{"formula": "Rh12Sn3Si", "sg": "No. 123", "xc": "ML-DFT-r2SCAN", "plasma frequency [eV]": 3.89}
{"formula": "Sr2Ru2P2N", "sg": "No. 12", "xc": "ML-DFT-r2SCAN", "plasma frequency [eV]": 3.11}
{"formula": "HfAgV", "sg": "Imma", "xc": "ML-DFT-r2SCAN", "plasma frequency [eV]": 2.51}
{"formula": "TiV2GaC2", "sg": "P63/mmc", "xc": "ML-DFT-r2SCAN", "plasma frequency [eV]": 3.25}
{"formula": "Ti5Se2Sb", "sg": "No. 140", "xc": "ML-DFT-r2SCAN", "plasma frequency [eV]": 2.42}
{"formula": "K8EuDy3Ag3Au", "sg": "No. 63", "xc": "ML-DFT-r2SCAN", "plasma frequency [eV]": 1.53}
{"formula": "BaZn3Si2", "sg": "C2/m", "xc": "ML-DFT-r2SCAN", "plasma frequency [eV]": 2.95}
{"formula": "CoNiPd2", "sg": "No. 2", "xc": "ML-DFT-r2SCAN", "plasma frequency [eV]": 5.59}
{"formula": "LiLa2Ir4Ge3", "sg": "No. 115", "xc": "ML-DFT-r2SCAN", "plasma frequency [eV]": 3.34}
{"formula": "Ca3Au4Sn2", "sg": "C2/m", "xc": "ML-DFT-r2SCAN", "plasma frequency [eV]": 3.93}
{"formula": "CoRu4Ir4", "sg": "I4/mmm", "xc": "ML-DFT-r2SCAN", "plasma frequency [eV]": 5.10}
{"formula": "EuHf3N5", "sg": "No. 63", "xc": "ML-DFT-r2SCAN", "plasma energy ħω_p (r2SCAN) [eV]": 1.24}